Neural-network predictions for possibly hypothetical materials (not simulated directly):

cubic RuTe2, N_Te, at the defect's most favorable μ limit by ML-r²SCAN with HSE06 band edges (remark: further charges may be stable) -> E_f(q = 0, E_F = E_VBM) 4.24 eV
Zn2SiO4 in No. 62, Mg_Zn, at the defect's most favorable μ limit by ML-r²SCAN with HSE06 band edges (remark: further charges may be stable) -> E_f(q = 0, E_F = E_VBM) 0.21 eV